Estimates, from a fitted model

# ML-estimated band gap [eV]; ML-estimated characteristic Debye temperature [K]; ML-estimated thermal conductivity [W/(m K)]
Rb₂MnSiTe₄ = 1.7 136 0.75
K₆Ta₀.₃Nb₃.₇S₂₅ (potassium tantalum niobium sulfide) = 2.0 220 1.15
H9RhBr3N3 = 2.4 237 1.49
PrCdAgO3 = 2.6 275 2.09
Mn₀.₈₅Fe₀.₁₅O (manganese iron oxide) (Fm3̄m, no. 225) = 3.2 485 4.39
Ba₃Ga₆GeBi₂O₁₇ = 3.6 353 1.32
Zn₅.₄₄GaSn₀.₅₆O₈ (zinc gallium tin oxide) = 3.0 433 8.1
AgSbSe₁.₉₂Te₀.₀₈ = 0.77 180 0.426